ML-r2SCAN+D3 gives Ga$_{0.36}$Ge$_{0.13}$S$_{0.51}$ glass (remark: a learned potential made the glass) a formation energy of -0.5 eV atom⁻¹.

ML-r2SCAN+rVV10 predicts that a B$_{6}$Cu$_{2}$O(10$\bar{4}$) slab [P2$_{1}$/c] has an E$_{vac}$ − E$_{F}$ of 5.1 eV.

ML-HSE06+SOC gives In0.75Al0.25As/In0.4375Al0.5625As on InP(001) (remark: this method failed a lab check) a CBM of In$_{0.4375}$Al$_{0.5625}$As relative to In$_{0.75}$Al$_{0.25}$As of 0.4 eV.

ML-r2SCAN+rVV10 with HSE06 band edges predicts that monolayer SnS on Cu(110) (remark: this method failed a lab check) has an electron barrier height of 0.7 eV.

ML-DFT (r2SCAN) predicts that Sr and Zn on each other's sites in SrZn11 [I41/amd] (charge: 0) has a formation energy of a close antisite pair of 3.2 eV.

ML-r2SCAN+rVV10 gives BL Nb$_{2}$ZrTe$_{6}$ (remark: this method failed a lab check) a separation energy per unit area of 0.37 J m-2.

ML-hybrid DFT (HSE06) gives Zn$_{4}$B$_{2}$S$_{6}$O$_{25}$ [P$\bar{3}$] a predicted VBM–CBM gap of 7.1 eV.

ML-r2SCAN+rVV10 gives OsOF$_{2}$ [C222$_{1}$] a predicted VBM–CBM gap of 0.3 eV.

ML-DFT (r2SCAN) gives a CaMnAlO$_{4}$(010) slab [Pc] an E$_{vac}$ − E$_{VBM}$ of 5.0 eV.

ML-DFT (r2SCAN) gives MgHfPdIn [P4mm] a plasma energy of 4.6 eV.

an ML model of a dielectric-dependent hybrid+SOC gives LaAl$_{0.25}$Sc$_{0.75}$O$_{3}$/CaZrO$_{3}$, (001) orientation, at the in-plane lattice constant of KNbO$_{3}$ (remark: this method failed a lab check) a CBM of CaZrO$_{3}$ relative to LaAl$_{0.25}$Sc$_{0.75}$O$_{3}$ of -0.7 eV.

ML-DFT (r2SCAN) predicts that CePt$_{8}$ [I4/mmm] has a bulk modulus K of 227 GPa.

ML-r2SCAN+U gives Cr$_{3}$O$_{2}$(BO$_{3}$) [Pnma] an average electron effective mass of 5 m0.

ML-r2SCAN on a learned potential's paths predicts that C vacancy migration in Nb$_{2}$RuC$_{2}$ [P4/mnc] (path: the easiest) has a barrier height for migration of 2.9 eV.

ML-r2SCAN with hybrid band edges gives a-Ba$_{0.9}$Al$_{0.1}$O$_{1.05}$ deposited on GaN (remark: a learned potential made the glass; this method failed a lab check) a CBO (Ba$_{0.9}$Al$_{0.1}$O$_{1.05}$ relative to GaN) of 0.9 eV.

ML-r2SCAN+rVV10 predicts that In10H2Se3Br2Cl6O9 [P21/m] has a bulk modulus K of 32 GPa.

ML-r2SCAN, with HSE06's ε∞ predicts that Nd$_{3}$YO$_{6}$ [Cmc2$_{1}$] has an ε$_{s}$ of 16.

ML-DFT (r2SCAN) gives Zr6Co23SiIr2Pt [Fmm2] a plasma energy of 2.4 eV.

ML-hybrid DFT (HSE06) gives Zn on Ga's site in BaGa2Si2O8 [C2/c] (remark: further charges may be stable) an acceptor ionization energy (0/-) of 1.2 eV.

ML-DFT (r2SCAN) predicts that non-crystalline Fe$_{0.59}$Al$_{0.19}$Au$_{0.13}$Hf$_{0.09}$ (remark: a learned potential made the glass) has a formation energy of -0.1 eV atom⁻¹.

ML-r2SCAN+rVV10 predicts that Ge$_{0.38}$Sc$_{0.22}$Sn$_{0.2}$W$_{0.2}$O$_{2.09}$ glass (remark: a learned potential made the glass) has a density of 5.0 g/cm³.

ML-DFT (r2SCAN) gives Co$_{12}$CuGe$_{3}$ [P4/mmm] a plasma energy of 4.6 eV.

ML-r2SCAN+rVV10 with HSE06 band edges gives ML GeS in contact with Au(111) (remark: this method failed a lab check) an electron barrier height of 1.3 eV.

ML-r2SCAN+rVV10 predicts that TlScZrSe5 [Cmcm] has an effective mass of a hole (m*$_{h}$) of 0.5 m0.

ML-DFT (r2SCAN) predicts that ZnSe(110) with a V$_{2}$AlC overlayer has an interface energy per unit area of 0.5 J m-2.

ML-hybrid DFT (HSE06) predicts that WRu$_{3}$ [Pmmn] has a predicted VBM–CBM gap of 0.0 eV.

ML-r2SCAN+rVV10 gives Zr$_{0.72}$Ta$_{0.15}$Hf$_{0.13}$O$_{2.075}$ glass (remark: a learned potential made the glass) a density of 6.5 g/cm³.

ML-DFT (r2SCAN) predicts that amorphous Al58Ta33Si9 oxide (remark: a learned potential made the glass) has a formation energy of -3.0 eV atom⁻¹.

ML-DFT (r2SCAN) gives TmPd2Si2 [I4/mmm] a shear modulus of elasticity of 57 GPa.

ML-r2SCAN+rVV10 gives Zn(0001) on HfGeO4(001) (scheelite structure) (remark: this method failed a lab check) an interface separation energy of 0.5 J m-2.

an ML model of a dielectric-dependent hybrid+SOC predicts that LaAl0.5Sc0.5O3/NaSbO3 on LSAT(001) (remark: this method failed a lab check) has a CBM of NaSbO$_{3}$ relative to LaAl$_{0.5}$Sc$_{0.5}$O$_{3}$ of -3.6 eV.

ML-r2SCAN+rVV10 with HSE06 band edges gives ML PdSe$_{2}$ in contact with Al(110) (remark: this method failed a lab check) an electron barrier height of 0.9 eV.